Approximate values from a learned model for possibly hypothetical materials (not first-principles results).

Crystal & Symmetry & Case & Theory & Remark & Result \\
\hline
P21/c Pt5Se4(001) on P42/nmc ZrO2(100), fit 2 & - & - & ML-r2SCAN+rVV10 with HSE06 band edges & this method failed a lab check & n-type SBH 2.93 eV \\
orthorhombic Ru3Te5 & Pmn21 & (210) surface plane & ML-r2SCAN+rVV10 & - & electron work function 4.80 eV \\
Hf(10-10) contact to monolayer WSi2N4 & - & - & ML-r2SCAN+rVV10 & - & unrelaxed interfacial cleavage energy 0.65 J m-2 \\
MgSe & P4/nmm & - & ML-DFT (r2SCAN) & - & electronic contribution to the dielectric constant from r2SCAN 4.55 \\
tetragonal Ru2SnY2 & P4/n & - & ML-r2SCAN+rVV10 & - & predicted bandgap 0.00 eV \\
Pm-3m Sr3BiN(110) on Ia-3 In2O3(110) & - & - & ML-r2SCAN+rVV10 with HSE06 band edges & - & valence band discontinuity ΔE_v (positive if higher in Sr3BiN) 3.04 eV \\
Au(001)/rutile-structured RuO2(100) & - & - & ML-r2SCAN+rVV10 & this method failed a lab check & ideal work of separation (W_sep) 1.11 J m-2 \\
SrSm2PtO5 & P4/mbm & Rh on Pt's site & ML-hybrid DFT (HSE06) & further charges may be stable; 4f levels left out & charge-state transition level (+1/0) referenced to the VBM 1.21 eV \\
rhombohedral AlBiO3 & R3c & Si_Al defect & ML-DD-RSH-CAM & further charges may be stable & charge-state transition level (+1/0) referenced to the VBM 4.65 eV \\
rhombohedral BiScO3 & R-3 & - & ML-DFT (r2SCAN) & - & static ε_r 20.5 \\
monoclinic BiNi2P3Se8 & C2/c & - & ML-DFT (r2SCAN) & - & bulk elastic modulus 22.8 GPa \\
R3m NiS(02-21)/P-4m2 AlInAs2(100) [zincblende (110)] Schottky contact & - & - & ML-r2SCAN+rVV10 with HSE06 band edges & this method failed a lab check & n-type SBH 0.79 eV \\
Bi(0001)/TaN-terminated ε-Fe2N-structured Ta2N(−12−11) & - & - & ML-r2SCAN+rVV10 & this method failed a lab check & ideal work of separation (W_sep) 1.52 J m-2 \\
V(110)/rock salt-structured KBr(110) & - & - & ML-r2SCAN+rVV10 & this method failed a lab check & ideal work of separation (W_sep) 0.66 J m-2 \\
orthorhombic Fe2NaSiN & Cmcm & (112) surface plane & ML-DFT (r2SCAN) & - & electron work function 3.92 eV \\
Ba2SrSeO6 & R-3 & - & ML-r2SCANh & - & ion-clamped dielectric constant 3.59 \\
Ru(K) alloy at 850 K & - & - & ML-DFT (r2SCAN) & - & free energy change per solute atom on segregation from the bulk to grain boundaries -1.69 eV \\
crystalline NbWC2 in contact with a-HfSiO4 & - & - & ML-DFT (r2SCAN) & a learned potential made the glass & work of separation with slabs frozen at the interface geometry 0.95 J m-2 \\
Nb3Y on amorphous SiO2 & - & - & ML-DFT (r2SCAN) & a learned potential made the glass & work of separation with slabs frozen at the interface geometry 2.71 J m-2 \\
eringaite (Sc2Ca3Si3O12) & - & - & ML-DFT (r2SCAN) & - & electronic contribution to the dielectric constant from r2SCAN 3.29 \\
YPt2Ge2 & I4/mmm & Ge and Pt on each other's sites, charge: 0 & ML-DFT (r2SCAN) & - & ΔE for site exchange of a nearby atom pair 1.45 eV \\
amorphous Fe70Co13B17 & - & - & ML-DFT (r2SCAN) & a learned potential made the glass & ΔE_form 0.04 eV atom⁻¹ \\
P6/mmm LaZn5(10-10)/Fm-3m CeO2(111) Schottky contact & - & - & ML-r2SCAN+rVV10 with HSE06 band edges & this method failed a lab check & n-type SBH 0.71 eV \\
amorphous Ba21.5Hf19O59.5 & - & - & ML-r2SCAN+rVV10 & a learned potential made the glass & ΔE_form -3.45 eV atom⁻¹ \\
Co3InSnS2 & R-3m & F on S's site, in the growth that favours it most & ML-r2SCAN with HSE06 band edges & further charges may be stable & E_form (E_F at midgap) 1.61 eV \\
orthorhombic Ti2Zn3O7 & Pbcn & - & ML-DFT (r2SCAN) & - & static ε_r 41.8 \\
triclinic W2NaO4F5 & P1 & - & ML-r2SCAN+rVV10 & - & conduction-band effective mass 2.15 m0 \\
orthorhombic CuYSe2 & Pnma & (102) surface plane, from the bulk band edges & ML-hybrid DFT (HSE06) & - & valence band maximum below the vacuum level 5.69 eV \\
P-4m2 AlInAs2(100) [zincblende (110)]/P41212 MgAs4(103) heterojunction & - & - & ML-r2SCAN+rVV10 with HSE06 band edges & - & valence band discontinuity ΔE_v (positive if higher in AlInAs2) -0.15 eV \\
C3W & Pm-3n & (210) surface & ML-DFT (r2SCAN) & - & electron work function 4.78 eV \\
InVPb2O8 & Pbam & (201) surface & ML-r2SCAN+rVV10 & - & surface energy per unit area 0.96 J m-2 \\
monoclinic YBa2SbO6 & C2/m & Va_O defect & ML-r2SCAN with HSE06 band edges & further charges may be stable & charge-state transition level (0/−1) referenced to the VBM 4.91 eV \\